Output of a DFT surrogate (not calculations).

When monoclinic As$_{16}$BeCd$_{3}$Si$_{2}$Zn in C2/c is calculated with ML-r²SCAN, the hole mass is 0.63 m_e.
When a (100) slab of orthorhombic Ag$_{2}$O$_{8}$Te$_{3}$ in P2$_{1}$2$_{1}$2$_{1}$ is calculated with ML-r²SCAN, the ionization energy is 5.69 eV.
When amorphous silicon hafnium zirconium oxide (Si$_{0.62}$Hf$_{0.25}$Zr$_{0.13}$O$_{2}$) is calculated with ML-r2SCAN with HSE06's shift (remark: a learned potential made the glass; this method failed a lab check), the predicted Tauc gap is 5.88 eV.
When a (11-2) slab of monoclinic In$_{2}$KSe$_{3}$TeTl in C2 is calculated with ML-r2SCAN+rVV10, the ionization energy is 5.27 eV.
We ran ML-r²SCAN on monoclinic NiPd$_{5}$Ti$_{6}$ in C2/m and found that its shear modulus is 56 GPa.
When orthorhombic HgMgSSe in Pmn2$_{1}$ is calculated with ML-HSE, the predicted band gap is 1.72 eV.
We ran ML-r2SCAN+rVV10 with HSE06 band edges on Bi$_{2}$MoO$_{6}$(120) (Pca2$_{1}$)/GeTe(110) (Fm-3m) and found that its valence offset (film less substrate) is -3.26 eV.
We ran ML-r2SCAN+rVV10 on the In(101) (I4/mmm)/BaSe(100) (Fm-3m) interface (remark: this method failed a lab check) and found that its work of separation is 0.53 J/m².
When a (21-30) slab of hexagonal AuNi$_{2}$Si in P6$_{3}$/mmc is calculated with ML-RPBE, the adsorption energy of H by RPBE is -0.30 eV.
We ran ML-r²SCAN on orthorhombic In$_{2}$N$_{5}$TaV$_{3}$ in Pmmn and found that its bulk modulus is 160 GPa.
We ran ML-r²SCAN on crystalline Mo3Ta on amorphous ZrO2 with 7 O/nm² between them (remark: a learned potential made the glass; this method failed a lab check) and found that its effective work function is 4.21 eV.
When a (10-14) slab of rhombohedral B$_{6}$Co$_{12}$Gd in R-3m is calculated with ML-RPBE, the adsorption energy of COOH by RPBE is -1.44 eV.
When Cr2Mn2Si3O12 in I41/acd is calculated with ML-r2SCAN+U+rVV10, the formation energy is -2.57 eV/atom.
When tetragonal GaPd$_{2}$SbTi$_{2}$ in I-42d is calculated with ML-r²SCAN, the predicted band gap is 0.59 eV.
When the CdZnTe$_{2}$(001)–VB$_{2}$ interface is calculated with ML-r²SCAN, the interface energy is 1.76 J/m².
We ran ML-r²SCAN on amorphous Ta59Te21Ti20 oxide (remark: a learned potential made the glass) and found that its static dielectric constant is 20.9.
We ran ML-GGA-PBEsol on hexagonal B$_{3}$Nb$_{7}$VW$_{5}$ in P6$_{3}$mc and found that its shear modulus is 123 GPa.
We ran ML-r2SCAN with hybrid band edges on amorphous Si0.6Al0.4N1.2 on 4H-SiC (remark: a learned potential made the glass; this method failed a lab check) and found that its electron barrier is 1.01 eV.
We ran ML-HSE on interstitial H in PtS2N2 in R-3m (remark: further charges may be stable) and found that its transition level above valence band (+1/0) is 1.52 eV.
We ran ML-r²SCAN on orthorhombic Ag$_{3}$Gd$_{3}$LaLi$_{9}$S$_{12}$ in Pmc2$_{1}$ and found that its formation energy is -1.63 eV/atom.
We ran ML-r²SCAN on a dilute Ru impurity in hexagonal Ti in P6$_{3}$/mmc and found that its heat of solution from its element is -0.23 eV.
When the NbSe$_{2}$(0001) (P6$_{3}$/mmc)/Ge(111) (Fd-3m) interface is calculated with ML-r2SCAN+rVV10 (remark: this method failed a lab check), the work of separation is 1.03 J/m².
When rhombohedral B$_{2}$GeNiO$_{6}$ in R-3 (T = 300 K) is calculated with ML-r²SCAN, the isotopically pure lattice thermal conductivity is 21.8 W/(m K).
We ran ML-r²SCAN on a (10-14) slab of rhombohedral Ba$_{8}$Pb$_{7}$Se$_{16}$Sn in R-3m and found that its surface energy is 0.31 J/m2.